# Surrogate-model predictions for real and hypothetical materials (not calculations)

When Ti2AlN(0001) (P63/mmc) deposited on HfH2(101) (I4/mmm) is calculated with ML-r2SCAN+rVV10 (remark: this method failed a lab check), the work per unit area to separate the interface into two free surfaces is 3.68 J/m².
We ran ML-HSE on Fe3Rh7O15 (P63/mcm) and found that its ε_inf is 7.60.
When the (010) surface plane of Ga2Ti2O7 (C2/m) (from the bulk band edges) is calculated with ML-HSE, the IP is 8.47 eV.
We ran an ML model of a dielectric-dependent hybrid+SOC on BaHf0.5Ge0.5O3/Sr0.5Pb0.5TiO3 grown on KTaO3(001) (remark: this method failed a lab check) and found that its band offset VBM(first layer) − VBM(second layer) is -1.25 eV.
When melt-quenched amorphous Si24.5Ta6.2La2O67.4 is calculated with an ML model of a learned potential, the mass density is 3.35 g/cm3.
We ran ML-HSE06+SOC on MgS/CdS on CdS0.8125Te0.1875(001) (remark: this method failed a lab check) and found that its band offset CBM(second layer) − CBM(first layer) is -1.41 eV.
When MgHf(BO3)2 (R-3) is calculated with ML-HSE, the estimated E_gap is 6.96 eV.
When ScPaTi2O8 (I-4m2) is calculated with ML-r²SCAN, the estimated E_gap is 3.09 eV.
We ran ML-r²SCAN on the (010) surface plane of Sr3Pd2O6 (C2/c) and found that its IP is 2.99 eV.
When the (10-11) surface plane of PbCu2SiS4 (P3221) is calculated with ML-r²SCAN, the surface energy σ is 0.35 J/m².
We ran ML-r2SCAN+rVV10 on RbH(100) (Fm-3m) deposited on Bi2Te2S(0001) (R-3m) (remark: this method failed a lab check) and found that its work per unit area to separate the interface into two free surfaces is 0.20 J/m².
We ran ML-HSE on B17O21P3 (C2) and found that its E_form is -2.16 eV per atom.
We ran ML-r2SCAN+rVV10 on the (210) surface plane of Ca8TeS7 (Fm-3m) and found that its IP is 4.67 eV.
When In0.5625Al0.125Ga0.3125As/Zn0.5Mg0.5Se grown on GaAs(110) is calculated with ML-HSE06+SOC (remark: this method failed a lab check), the band offset CBM(second layer) − CBM(first layer) is 0.50 eV.
We ran ML-r²SCAN on amorphous Si45Al35Ca20 oxide (remark: a learned potential made the glass) and found that its static relative permittivity ε_r is 6.87.
When La3Bi6MoO17 (R-3) is calculated with ML-HSE, the estimated E_gap is 0.89 eV.